These calculated values have been blurred a little, so none is exact

According to approximate DFT (r2SCAN), diffusion of interstitial W in hafnium(IV) silicate in No. 141 (zircon-type, 6+ charge state) has a migration barrier (along [0 0 1]) of 1.55 eV. At the approximate hybrid DFT (HSE06) level, diffusion of interstitial W in lanthanum aluminum oxide in No. 167 (rhombohedral, 2+ charge state, unpaired electrons: 2) (remark: If the spin changes on the way, to 0 unpaired electrons, the barrier in r2SCAN could be as low as 1.05 eV, or lower if opposite spins part; If the spin changes on the way, to 0 unpaired electrons, the barrier in HSE06 could be as low as 1.02 eV, or lower if opposite spins part) shows a migration barrier (along [1 2 -1]) of 1.43 eV. According to approximate DFT (r2SCAN), diffusion of interstitial Ti in magnesium monoxide (2+ charge state, unpaired electrons: 2) (remark: In r2SCAN a form with the displaced host atom further from the guest, or the host further rearranged, lies up to 0.2 eV below the lowest compact form) has a migration barrier (in all three dimensions) of 0.67 eV. According to approximate DFT (r2SCAN), diffusion of interstitial C in SiGe in No. 216 (ordered zinc-blende, neutral charge state) has a migration barrier (in all three dimensions) of 0.96 eV. According to approximate DFT (r2SCAN), the Se–vacancy pair moving on the C sublattice in carbon in No. 227 (diamond-cubic, neutral charge state) (remark: r2SCAN's barrier changed by +0.40 eV from the smaller supercell to the larger, so it may not be converged in the cell's size; The program warned of excitonic_instability at the lowest form or on the highest hop, so an electronic state may not be the lowest; At the highest saddle the closed shell isn't the lowest electronic state) has a migration barrier (in all three dimensions) of 8.72 eV. At the approximate DFT (r2SCAN) level, diffusion of interstitial N in lanthanum(III) oxide in No. 164 (hexagonal, 3+ charge state) shows a migration barrier (within the (0 0 1) plane) of 1.07 eV. At the approximate DFT (r2SCAN) level, diffusion of interstitial Mo in aluminium oxide in No. 167 (corundum, 3+ charge state, unpaired electrons: 3) (remark: 1 of the search's elastic bands or relaxations gave no result, which could hide a lower path) shows a migration barrier (along [0 0 1]) of 3.51 eV. At the approximate DFT (r2SCAN) level, diffusion of interstitial Ti in hafnium dioxide in No. 29 (polar orthorhombic, 4+ charge state) shows a migration barrier (along [0 0 1]) of 2.6 eV.